Estimates, from a fitted model

For each compound: ML-estimated formation enthalpy [eV/atom]; ML-estimated modulus of rigidity [GPa]; ML-estimated Debye temperature [K]; ML-estimated volume per atom [Å^3]; ML-estimated heat conductivity [W/m·K]
DyHO2 = -2.90 52 395 11.1 3.4
AuZr4 = -0.29 42.1 260 22 15
F6GeNi = -2.53 37.5 418 11.8 4.7
GdSn = -0.84 35.9 229 28 14
FeI = -0.27 11.5 147 26 2.2
AsF5Mn = -2.43 14.4 263 15.0 1.1
CaCdN2O7 = -1.15 17.5 311 12.6 1.3
Ni5Y3 (Cmcm, #63) = -0.40 35.9 285 16.9 15
MoN3Na3 = -0.47 26.9 389 15.2 4.1
CoCu2GeSe4 = -0.32 25.7 255 21 2.7
Na6MgCl8 = -2.14 13.1 295 23 2.0
NdZn13 = -0.21 53 359 15.9 35
HI2Li = -0.73 5.1 124 30 1.1
Ga3Au = -0.16 24.5 215 18.2 32
La2Cu (I4/mmm) = -0.11 13.0 163 29 9
H6MgO7Se = -1.32 20.1 418 9.5 1.6